UBa2Rb3O6 (C2/m, No. 12)
functional: ML-r2SCAN+U and HSE06
total (electronic + ionic) dielectric constant: 14.3

Lu2O2Se (P-3m1)
functional: ML-DFT (r2SCAN)
total (electronic + ionic) dielectric constant: 13.5

K2PbCuN6O12 (Fmmm, No. 69)
functional: ML-r2SCAN and HSE06
total (electronic + ionic) dielectric constant: 10.8

Mo3Ta2P3S2O25 (P1, No. 1)
functional: ML-r2SCAN+U and HSE06
total (electronic + ionic) dielectric constant: 10.2

In2Ge2O7 (C2/m, No. 12)
functional: ML-DFT (r2SCAN)
total (electronic + ionic) dielectric constant: 10.2

La3BiO7 (I-42d)
functional: ML-DFT (r2SCAN)
total (electronic + ionic) dielectric constant: 21.1

Nb3Rh5Ga6MgO24 (Cm, No. 8)
functional: ML-r2SCANh
total (electronic + ionic) dielectric constant: 15.8

ordered AgAlSe0.5S1.5 (C2, No. 5)
functional: ML-DFT (r2SCAN)
total (electronic + ionic) dielectric constant: 7.9